# Learned estimates of DFT results for known or invented materials (not calculations)

tetragonal Hf2IrAuBi2 (space group I-42d, tetragonal), 300 K by ML-r2SCAN -> heat capacity weighted anharmonic linewidth percent of frequency 0.66
tetragonal Hf4LuCu (space group P4/mmm, tetragonal) by ML-r2SCAN -> daylight through a 10 nm film 25.3 %
triclinic Cs3Nd3BeCl12F2 (space group P-1, triclinic) by ML-r2SCAN -> density 3.49 g/cm³
Cu3Ag2In8 (space group Cmmm) by ML-r2SCAN -> states at Fermi level with spin-orbit coupling 0.328 per eV per atom
trigonal MgHf3Co8 (space group P3m1, trigonal) by ML-r2SCAN -> permittivity at 633 nm (ε1) -2.2
In0.625Al0.375As/In0.125Ga0.875As0.125Sb0.875 on InP(110) by ML-HSE06+SOC -> estimated first layer's gap 1.16 eV
trigonal MgCdHgTe3 (space group P3m1, trigonal) by ML-r2SCAN+rVV10 shifted to the HSE06 gap -> refractive index at 589 nm 3.05
KLiInBr3 (space group P21/m) by ML-r2SCAN+SOC -> valence spin splitting coefficient α 0.0000 eV Å
monoclinic La2Ag5In5 (space group Cm, monoclinic) by ML-r2SCAN -> interband ε2 (1.25 eV) 32.7
hexagonal Ca2Mg4MoWN8 (space group P63, hexagonal), 300 K by ML-r2SCAN -> median lifetime (heat carriers) 21.3 ps
trigonal ScYPd2As2 (space group P-3m1, trigonal) by ML-r2SCAN -> lowest plasmon 15.4 eV
monoclinic Y2Pd2Al3 (space group C2/m, monoclinic) by ML-r2SCAN -> interband ε2 (1 eV) 35.8
tetragonal Mn8Pt7Be (space group I4/mmm, tetragonal) by ML-r2SCAN -> daylight through a 10 nm film 14.4 %
monoclinic HfGeO4 (space group C2/c, monoclinic) by ML-r2SCAN -> volume 10.5 Å³ per atom
triclinic C16H22SePb (space group P-1, triclinic) by ML-HSE06 -> estimated least direct gap 3.83 eV
tetragonal La2Rh4FeP3 (space group P-4m2, tetragonal) by ML-r2SCAN -> estimated band gap with spin-orbit coupling 0.00 eV
orthorhombic CsGaC9Te2 (space group Fmmm, orthorhombic) by ML-r2SCAN -> Young's modulus 103 GPa
tetragonal Pd6MgCu (space group P4/mmm, tetragonal) by ML-r2SCAN -> elastic constant (C11) 195 GPa
monoclinic C9H5N3 (space group P21/c, monoclinic) by ML-r2SCAN+rVV10 shifted to the HSE06 gap -> refractive index at 589 nm 2.08
Sc3Pt2O8 (space group P-1) by ML-r2SCAN+U -> gap slope with pressure 5 meV/GPa
orthorhombic Cs2WF6 (space group I212121, orthorhombic) by ML-HSE06 -> estimated band gap with spin-orbit coupling 2.58 eV
orthorhombic Y6Pt2In (space group Immm, orthorhombic) by ML-r2SCAN -> unscreened plasma energy of free electrons 1.62 eV
trigonal PdV2O6 (space group P-31m, trigonal) by ML-r2SCAN -> gap slope with pressure -12 meV/GPa
RaSrZrSnO6 (space group F-43m) by ML-r2SCAN -> estimated least direct gap with spin-orbit coupling 4.74 eV
tetragonal La2Ir3PdSn4 (space group P-4m2, tetragonal) by ML-r2SCAN -> states at Fermi level with spin-orbit coupling 0.620 per eV per atom
trigonal ZnCu2 (space group P-3m1, trigonal) by ML-r2SCAN -> bulk over shear modulus 3.43
cubic La3YO (space group Pm-3m, cubic) by ML-r2SCAN+rVV10 -> absorption of a small sphere in water (700 to 1350 nm) 4.13 μm²/μm³
cubic CuIn3 (space group Pm-3m, cubic) by ML-r2SCAN -> states at Fermi level 0.373 per eV per atom
orthorhombic LuSiF5 (space group Immm, orthorhombic) by ML-r2SCAN+rVV10 -> hole mass (along c) 2.72 m_e
monoclinic Bi2TaS5 (space group C2/m, monoclinic) by ML-r2SCAN+rVV10 -> states at Fermi level 0.259 per eV per atom
CoB(110) (Pnma) deposited on Ru(10-10) (P63/mmc) by ML-r2SCAN+rVV10 -> contact potential 0.41 eV
monoclinic V5SnS8 (space group Cm, monoclinic) by ML-r2SCAN -> resistivity times mean free path along best axis 81 ×10⁻¹⁶ Ω m²